# Machine-learning estimates for possibly hypothetical materials

ML-r2SCAN+rVV10 with HSE06 band edges predicts that Fm-3m YH2(111) on Fm-3m HgF2(111), fit 2 (remark: this method failed a lab check) has an electron barrier of -0.23 eV.

ML-r²SCAN gives the (102) face of ScFeRh$_{2}$ (P4/mmm, No. 123) a work function of 4.16 eV.